Machine-learned estimates follow: all values approximate what the named method would give, and none is a calculation or measurement. Some random noise has been added.

For the dopant segregation energy of Mn at an interstitial site at the interface of Ge(110) with an overlayer of NbSi2 (CrSi2 type) (remark: an idealized interface), ML-predicted r2SCAN yields -3.1 eV.
Based on ML-predicted HSE06, the binding energy (neutral pair relative to its separate neutral parts, positive if bound) for the nearest-neighbour configuration of one Cd atom in place of a host Si atom and the F interstitial in SiGe (F-43m) is estimated at 1.22 eV.
Q: What is the ML-predicted HSE06 neutral-state binding energy for the Ag_i defect in the first coordination shell of Ni on a host lattice site in Ge? A: about 1.51 eV.
What does ML-predicted r2SCAN+rVV10 give for the relaxed work of adhesion of Rh(111) deposited over Cl at 7.9 atoms per nm² on rhombohedral perovskite-type LaAlO3(10-10) (remark: this method failed a lab check: a work of adhesion's change between two substrates)? 0.7 J/m².
Note that the ML-predicted HSE06 pairing energy (isolated neutral defects minus neutral pair, positive if bound) for a vacancy left by a missing Ce atom in the first coordination shell of P at a site normally held by Ce in CeO2 (Fm-3m) is 3.11 eV.
The ML-predicted HSE06 functional places the defect binding energy (pair and separate parts all uncharged, positive means bound) for a single Hf interstitial as a nearest neighbour of Au occupying one Ge site in SiGe, ordered as zinc blende (the real alloy is random) at 2.2 eV.
Evaluating the incremental binding energy (separate cluster and interstitial minus the combined complex, all neutral) for the defect in Si made by adding the F interstitial to a cluster of three Te substituted next to a vacancy with ML-predicted HSE06 gives about 2.7 eV.
ML-predicted HSE06 puts the association energy (energy released on pairing, with all species neutral) for Bi at a site normally held by S immediately neighbouring the H interstitial in zinc-blende ZnS at 3.2 eV.
